Estimates from a network trained on simulations for known or invented materials

[ML-r²SCAN with HSE06 band edges] BiPO4 (I41/a), point defect P_Bi (remark: further charges may be stable): transition level above valence band (+1/0) = 1.41 eV
[ML-r²SCAN+rVV10 with HSE06 band edges] Bi2TeSe2 (I-4c2), point defect F_Te (remark: further charges may be stable): transition level above valence band (+1/0) = 0.91 eV